Surrogate-model predictions

| Crystal | Functional | Ideal work of separation [J/m²] |
|---|---|---|
| K2S3(100)/AlInAs2(100) [zincblende (110)] | estimated r²SCAN+rVV10 | 0.88 |
| BaMg2Sb2(10-11)/WSe2(0001) | estimated r²SCAN+rVV10 | 0.34 |